Surrogate-model predictions

1. polar orthorhombic HfO2 (Pca2_1, orthorhombic), N-Li pair (N_O–Li_i): surrogate HSE06 pair binding energy for N_O[+1] + Li_i[+1] -> (N_O–Li_i)[+2] (> 0 is attractive) 0.03 eV
2. 4H-SiC (P63mc), Se on C's site next to interstitial H: ML-predicted HSE06 pair binding energy for Fermi level at the conduction band minimum (> 0 is attractive) 0.52 eV